A fitted model's guesses for materials that may not exist (not calculations):

Q: What does ML-r²SCAN give for ScRh in contact with amorphous HfSiO₄ (remark: a learned potential made the glass)?
A: The unrelaxed W_sep is 2.39 J m-2.

Task: estimate the ML-r²SCAN result for crystalline PdZrC₂ in contact with amorphous HfO₂, interfacial oxygen 4.5 nm⁻² (remark: a learned potential made the glass).
Answer: unrelaxed W_sep 3.20 J m-2